Estimates, from a fitted model

ML-estimated band gap E_g [eV]
Dy2Si0.02Sn0.98S5 | 1.6
monoclinic titanium manganese arsenide (TiMn2As12) (C2/c) | 0.30
ordered Mg0.5Hg1.5Al2TeS4 | 2.4
Cu2GeSe2.71S0.29 | 1.0
Zn2NdNbO6 | 3.5
N0.94B0.06 | 6.5
sodium cadmium manganese chloride (Na2Cd0.1Mn2.9Cl8) | 4.6
CsNa8Bi21O36 | 2.7